1. Mg3SeO6 (P21/c): ML-r2SCAN meta-GGA estimated electronic band gap 3.36 eV
2. PdTi7Si16O46(O2) (P2): ML-r2SCANh formation enthalpy -2.98 eV per atom
3. CaLa3Zn2 (P-62m): ML-r2SCAN meta-GGA shear modulus 15.5 GPa
4. HfO2(111) (Fm-3m) covered by MnO2(100) (P42/mnm): ML-r2SCAN+rVV10 with HSE06 band edges valence band offset Ev(MnO2) − Ev(HfO2) 0.09 eV
5. Zr2TiO6 (C2/c): ML-HSE06 hybrid DFT estimated electronic band gap 4.81 eV
6. Mg3VGaSi2O9 (Cm): ML-r2SCAN+U formation enthalpy -2.80 eV per atom
7. BInSn (F-43m), (100)-oriented surface: ML-r2SCAN meta-GGA work function Φ 4.17 eV
8. Y(0001) deposited on N-terminated TaN(0001) (tungsten carbide structure): ML-r2SCAN+rVV10 (remark: this method failed a lab check) interfacial work of separation 5.48 J m⁻²
9. MgAgScS3 (P21/m), magnesium antisite on the silver site (Mg_{Ag}): ML-HSE06 hybrid DFT (remark: further charges may be stable) charge-state transition level (0/1+) referenced to the VBM 1.83 eV
10. YN (Fm-3m), yttrium interstitial migration, ion charge: 3, path: the easiest: ML-r2SCAN on a learned potential's paths migration barrier 1.29 eV
11. BeSiAsP (I212121), substitutional aluminum impurity at the silicon site (Al_{Si}): ML-DD-RSH-CAM (remark: further charges may be stable) charge-state transition level (1-/0) referenced to the VBM 0.04 eV
12. Bi2TeS4 (I4/m): ML-r2SCAN and r2SCAN+rVV10 static k value 55.6